Machine-learning estimates, not calculations

| formula | method | remark | result |
|---|---|---|---|
| P6₃/mcm Nb₅N₆(0001)/C2/m niobium diarsenide (101̄) | ML-predicted r2SCAN+rVV10 | - | work of separation (WoS) 2.19 J/m² |
| P-62m TaN(10-11) on P63/mcm Hf5Ge3(10-10) | ML-predicted r2SCAN+rVV10 | - | work of separation (WoS) 3.76 J/m² |
| F4̄3m gallium antimonide (110)/P2/c Lu₂WO₆(001) | ML-predicted r2SCAN+rVV10 | - | work of separation (WoS) 0.7 J/m² |
| Pm-3m ScRh3(100) on Pmmn Ag3Sn(100) | ML-predicted r2SCAN+rVV10 | - | work of separation (WoS) 3.36 J/m² |
| Pm-3m SrTiO3(110) on Pnma LaRhO3(001) | ML-predicted r2SCAN+rVV10 | - | work of separation (WoS) 3.01 J/m² |
| Fm3̄m titanium nitride (100)/P3̄1m cadmium metaarsenate (101̄0) | ML-predicted r2SCAN+rVV10 | this method failed a lab check: work of separation | work of separation (WoS) 2.6 J/m² |
| P4/mmm NbIr(101) on P-3m1 MgI2(0001) | ML-predicted r2SCAN+rVV10 | this method failed a lab check: work of separation | work of separation (WoS) 0.39 J/m² |
| Fm3̄m iridium(110)/P4/mmm TaRu(110) | ML-predicted r2SCAN+rVV10 | - | work of separation (WoS) 6.08 J/m² |
| F-43m BN(110) on R-3c LaAlO3(11-20) | ML-predicted r2SCAN+rVV10 | - | work of separation (WoS) 2.05 J/m² |
| R3̄m RbSmO₂(0001)/Cmcm thallium iodide (001) | ML-predicted r2SCAN+rVV10 | - | work of separation (WoS) 0.25 J/m² |
| I4/mcm Ta2B(001) on P63/mmc TaS2(0001) | ML-predicted r2SCAN+rVV10 | - | work of separation (WoS) 2.77 J/m² |
| Cmce CoGe2(201) on Pnnm FeP2(001) | ML-predicted r2SCAN+rVV10 | this method failed a lab check: work of separation | work of separation (WoS) 2.68 J/m² |
| Pm3̄m thallium chloride (110)/R3c BiAlO₃(112̄0) | ML-predicted r2SCAN+rVV10 | - | work of separation (WoS) 0.77 J/m² |
| P-3m1 TiTe2(0001) on P-6m2 ZrTe(10-10) | ML-predicted r2SCAN+rVV10 | - | work of separation (WoS) 0.28 J/m² |
| Pm3̄m VTc(110)/I4̄2d cadmium tin arsenide (110) | ML-predicted r2SCAN+rVV10 | this method failed a lab check: work of separation | work of separation (WoS) 2.7 J/m² |
| I4/mcm copper dialuminide (110)/Pm3̄m cesium lead chloride (100) | ML-predicted r2SCAN+rVV10 | this method failed a lab check: work of separation | work of separation (WoS) 0.86 J/m² |
| R3̄m KErTe₂(101̄4)/R3̄c gallium borate (101̄1) | ML-predicted r2SCAN+rVV10 | - | work of separation (WoS) 1.02 J/m² |
| Y(0001) on Al-ended LiAlO2(101) (γ-LiAlO2 structure) | ML-predicted r2SCAN+rVV10 | this method failed a lab check: a work of adhesion's change between two substrates | interfacial cleavage energy 2.54 J/m² |
| Pm3̄m VRh₃(111)/P4/mmm CuAu(110) | ML-predicted r2SCAN+rVV10 | - | work of separation (WoS) 3.6 J/m² |
| cadmium(0001)/molybdenum disilicide (001) interface | ML-predicted r2SCAN+rVV10 | this method has passed no lab check, and failed one on pairs that react | interfacial cleavage energy 1.46 J/m² |
| Pm3̄m ScPt(110)/Fm3̄m vanadium nitride (100) | ML-predicted r2SCAN+rVV10 | - | work of separation (WoS) 2.08 J/m² |
| P6/mmm yttrium disilicide (112̄0)/R3̄m KTbS₂(0001) | ML-predicted r2SCAN+rVV10 | this method failed a lab check: work of separation | work of separation (WoS) 0.36 J/m² |
| P6₃/mmc lutetium(0001)/Pm3̄m Cu₃Au(111) | ML-predicted r2SCAN+rVV10 | - | work of separation (WoS) 3.48 J/m² |
| P4/nmm Ta₂Se(001)/P6₃/mmc lutetium(101̄1) | ML-predicted r2SCAN+rVV10 | - | work of separation (WoS) 1.84 J/m² |